ML-r2SCAN+rVV10 gives non-crystalline BGeOx (B:Ge = 72:28) (remark: a learned potential made the glass) an E of 30.7 GPa.

ML-r2SCAN+rVV10 predicts that amorphous Hf52Pb36Ti12 oxide (remark: a learned potential made the glass) has an E of 75 GPa.

ML-r2SCAN+rVV10 predicts that non-crystalline Ga–Te (67 at.% Ga and 33 at.% Te) (remark: a learned potential made the glass) has an E of 51.1 GPa.

ML-r2SCAN+rVV10 gives non-crystalline Ag–Na–Se (44 at.% Ag, 34 at.% Na and 22 at.% Se) (remark: a learned potential made the glass) an E of 36.4 GPa.

ML-r2SCAN meta-GGA predicts that non-crystalline Co–Si–B (3 at.% Co, 89 at.% Si and 8 at.% B) (remark: a learned potential made the glass; the modulus is about 15% above a fully relaxed glass's) has an E of 104 GPa.

ML-r2SCAN+rVV10 predicts that amorphous Al50Zr19Y18Ti13 oxide (remark: a learned potential made the glass) has an E of 135 GPa.

ML-r2SCAN+rVV10 gives non-crystalline SiInGaOx (Si:In:Ga = 51:32:17) (remark: a learned potential made the glass) an E of 80 GPa.

ML-r2SCAN meta-GGA gives amorphous Fe61W26Al13 (remark: a learned potential made the glass; the modulus is about 15% above a fully relaxed glass's) an E of 162 GPa.

ML-r2SCAN+rVV10 gives non-crystalline Ge–Sb–Te (7 at.% Ge, 6 at.% Sb and 87 at.% Te) (remark: a learned potential made the glass) an E of 19.5 GPa.

ML-r2SCAN+rVV10 predicts that non-crystalline Si0.317C0.683:H (40 at.% H, 2.309 g/cm3) (remark: a learned potential made the glass) has an E of 178 GPa.

ML-r2SCAN+rVV10 predicts that non-crystalline SiLaOx (Si:La = 96:4) (remark: a learned potential made the glass) has an E of 67 GPa.

ML-r2SCAN meta-GGA predicts that a-Co–Fe–P (65 at.% Co, 22 at.% Fe and 13 at.% P) (remark: a learned potential made the glass; the modulus is about 15% above a fully relaxed glass's) has an E of 158 GPa.

ML-r2SCAN+rVV10 predicts that non-crystalline Si-P-Mg-O-N (cation ratio Si:P:Mg = 69:21:10, N/(N+O) = 0.19) (remark: a learned potential made the glass) has an E of 89 GPa.

ML-r2SCAN meta-GGA gives a-Fe–Zr–Si (69 at.% Fe, 16 at.% Zr and 15 at.% Si) (remark: a learned potential made the glass; the modulus is about 15% above a fully relaxed glass's) an E of 136 GPa.

ML-r2SCAN+rVV10 predicts that amorphous Si56Mg26K9La9 oxide (remark: a learned potential made the glass) has an E of 71 GPa.

ML-r2SCAN meta-GGA gives a-Co–Si–B (84 at.% Co, 5 at.% Si and 11 at.% B) (remark: a learned potential made the glass; the modulus is about 15% above a fully relaxed glass's) an E of 165 GPa.

ML-r2SCAN+rVV10 gives non-crystalline AlSiTiOx (Al:Si:Ti = 67:30:3) (remark: a learned potential made the glass) an E of 119 GPa.

ML-r2SCAN+rVV10 gives non-crystalline Ge–Sb–Te (45 at.% Ge, 13 at.% Sb and 42 at.% Te) (remark: a learned potential made the glass) an E of 32.0 GPa.

ML-r2SCAN+rVV10 gives amorphous Sn60In14Pb14Zn12 oxide (remark: a learned potential made the glass) an E of 99 GPa.

ML-r2SCAN+rVV10 predicts that non-crystalline Ag–Ge–Se–S (37 at.% Ag, 19 at.% Ge, 9 at.% Se and 35 at.% S) (remark: a learned potential made the glass) has an E of 38.5 GPa.

ML-r2SCAN+rVV10 gives non-crystalline Si-Y-Al-O-N (cation ratio Si:Y:Al = 67:18:15, N/(N+O) = 0.58) (remark: a learned potential made the glass) an E of 162 GPa.

ML-r2SCAN+rVV10 predicts that non-crystalline TiSiBZnOx (Ti:Si:B:Zn = 30:25:23:22) (remark: a learned potential made the glass) has an E of 73 GPa.

ML-r2SCAN+rVV10 predicts that non-crystalline Al-Si-O-N (cation ratio Al:Si = 87:13, N/(N+O) = 0.5) (remark: a learned potential made the glass) has an E of 200 GPa.

ML-r2SCAN meta-GGA gives a-Ti–Zr (58 at.% Ti and 42 at.% Zr) (remark: a learned potential made the glass; the modulus is about 15% above a fully relaxed glass's) an E of 72 GPa.